Machine-learned estimates follow: all values approximate what the named method would give, and none is a calculation or measurement. Some random noise has been added.

ML-hybrid DFT (HSE06) | the Zn_i–Hf_i pair in 3C-gallium monophosphide | binding energy (positive if they attract) (between neutral defects) | 0.8 eV
Checked the ML-hybrid DFT (HSE06) neutral-pair binding energy for a single Na atom replacing W adjacent to one Se atom in place of a host S atom in WS2 monolayer and got 0.7 eV.
With ML-hybrid DFT (HSE06), the binding energy E$_b$ for neutral defects (isolated defects minus complex) for a C–Mo defect pair (C$_{\mathrm{i}}$–Mo$_{\mathrm{Zn}}$) in Te1 Zn1 (F$\bar{4}$3m, no. 216) is 4.4 eV.
As for the Ta–Au complex (Ta_Zn–Auᵢ) in wurtzite zinc(II) oxide, the binding energy (positive if they attract) (between neutral defects) with ML-hybrid DFT (HSE06) comes out at about 1.6 eV.
With exchange and correlation described by ML-hybrid DFT (HSE06), the binding energy of the complex (neutral defects, energy cost of separating the pair) for the (V$_\text{S}$ + La$_\text{Mo}$) complex in molybdenite (molybdenum disulfide) (P6$_{3}$/mmc) is 2.5 eV.
System: interstitial Fe next to interstitial Mn in HfZrO4 (Pc, an ordered alloy); functional: ML-hybrid DFT (HSE06); pair binding energy (neutral defects, positive = bound): 0.58 eV.
With exchange and correlation described by ML-hybrid DFT (HSE06), the association energy (energy cost of separating the pair) for neutral defects for the (V_O + Cl_O) complex in tetragonal SrTiO3 (I4/mcm) is 0.2 eV.
Result for the Sr<sub>Ti</sub>–As<sub>O</sub> center in anatase O<sub>2</sub>Ti, ML-hybrid DFT (HSE06) level, E<sub>bind</sub> for neutral pair from neutral constituents (positive if bound): about 2.4 eV.
Entry for a vacancy of In next to As on In's site in zinc-blende InP (F-43m): ML-hybrid DFT (HSE06) complex binding energy (positive if bound) for neutral defects = 1.62 eV.
The predicted binding energy (positive if they attract) (between neutral defects) for a Ge atom occupying a Zn lattice site paired with a S atom occupying an O lattice site in zinc oxide, using ML-hybrid DFT (HSE06), is about 0.0 eV.
With ML-hybrid DFT (HSE06), the pair binding energy for neutral pair from neutral constituents (positive means attraction) for the F-Au pair (F_i–Au_i) in zinc blende InP (F-43m) is 1.47 eV.
